Estimated by a model fitted to DFT

formula & theory & remark & work of separation [J/m²] \\
\hline
YbHg(100) (Pm$\bar{3}$m) grown on CoPt(001) (P4/mmm) & ML-predicted r²SCAN+rVV10 & - & 3.19 \\
TaN(10$\bar{1}$0) (P$\bar{6}$2m) grown on ZrO$_2$(110) (Fm$\bar{3}$m) & ML-predicted r²SCAN+rVV10 & this method failed a lab check: work of separation & 3.38 \\
Mg(0001) (P6$_3$/mmc) grown on TaN(11$\bar{2}$0) (P$\bar{6}$2m) & ML-predicted r²SCAN+rVV10 & - & 2.4 \\
ZrNi$_3$(0001) (P6$_3$/mmc) grown on Au(100) (Fm$\bar{3}$m) & ML-predicted r²SCAN+rVV10 & - & 3.36 \\
W$_2$C(010) (Pbcn) grown on Ca$_2$Ge(001) (Pnma) & ML-predicted r²SCAN+rVV10 & this method failed a lab check: work of separation & 2.43 \\
NiS(11$\bar{2}$0) (R3m) grown on Sc$_2$Se$_3$(001) (Fddd) & ML-predicted r²SCAN+rVV10 & this method failed a lab check: work of separation & 1.03 \\
I4/mcm Hf2Si(001) on Pnma ZrPtGe(001) & ML-predicted r²SCAN+rVV10 & - & 4.1 \\
InGaSb$_2$(112) (P$\bar{4}$m2) [zincblende (110)] grown on C(110) (Fd$\bar{3}$m) & ML-predicted r²SCAN+rVV10 & - & 2.59 \\
WN(0001) (P$\bar{6}$m2) grown on Ti$_3$SiC$_2$(0001) (P6$_3$/mmc) & ML-predicted r²SCAN+rVV10 & - & 7 \\
HoAuSn(110) (F$\bar{4}$3m) grown on SnO$_2$(110) (P4$_2$/mnm) & ML-predicted r²SCAN+rVV10 & - & 2.29 \\
V$_3$Sn(100) (Pm$\bar{3}$n) grown on InGaN$_2$(010) (Pmc2$_1$) [wurtzite (10-10)] & ML-predicted r²SCAN+rVV10 & this method failed a lab check: work of separation & 3.03 \\
P63/mmc Sr(0001) on P-62m CaP(10-10) & ML-predicted r²SCAN+rVV10 & this method failed a lab check: work of separation & 1.27 \\